Surrogate-model predictions

When Si on interstitial sites, q = 0 in AlAs in F-43m (zinc-blende) is calculated with surrogate r2SCAN, the activation energy for migration is 0.98 eV.

When the Be_Al-Te_N pair in w-AlN is calculated with ML-estimated HSE06, the complex binding energy for total charge +1 is 2.16 eV.

We ran ML-estimated r2SCAN on the -4 state of Fe_Ti bound to a nearest-neighbour Ti vacancy in anatase TiO2 and found that its migration barrier is 2.17 eV.

We ran estimated HSE06 on the O vacancy as a nearest neighbour of an interstitial Ni atom in ceria (CeO2) in Fm-3m (remark: shallow levels aren't counted) and found that its +3/+2 charge-state transition energy above the VBM is 1.99 eV.

When a single N atom replacing O directly beside Sc at a site normally held by Hf in polar orthorhombic HfO2 is calculated with ML-estimated HSE06, the charge-conserving binding energy for N_O(+2) + Sc_Hf(-1) → N_O–Sc_Hf(+1) is 0.7 eV.

We ran ML-HSE06 on Se on the S sublattice in the first coordination shell of substitutional La on the W site in bulk 2H-WS2 and found that its binding energy (positive if they attract) (La_W(-2) + Se_S(0) → La_W–Se_S(-2)) is -0.04 eV.

We ran ML-HSE06 on the Sn_Ge-Be_i complex in zinc-blende SiGe (an ordered alloy) (remark: shallow levels aren't counted) and found that its ε(+2/0) above the valence band maximum is 0.33 eV.

We ran ML-predicted HSE06 on As in place of one O atom next to a Ga_i interstitial in β-Ga2O3 (remark: shallow levels aren't counted) and found that its transition level above valence band (+6/+4) is 1 eV.

When Mn_Mg with a neighbouring V_Mg with charge +1 in MgO in Fm-3m (rock-salt) is calculated with estimated r2SCAN, the migration barrier is 3 eV.

When substitutional Hf on the Y sublattice next to Sb replacing an Y atom in bixbyite Y2O3 is calculated with ML-HSE06 (remark: shallow levels aren't counted), the distance of the +3/+1 level below the conduction band is 2.71 eV.

When the 1NN complex of one Sn atom in place of a host Ga atom with substitutional Ca on the Ga site in InGaZnO4 in P2/m (an ordered alloy) is calculated with ML-predicted HSE06, the binding energy (positive if they attract) (Ca_Ga(0) + Sn_Ga(+1) → Ca_Ga–Sn_Ga(+1)) is 0.14 eV.

When As on C's site next to interstitial Li in diamond (C) is calculated with ML-HSE06, the binding energy (Fermi level at the valence band's top) is -1 eV.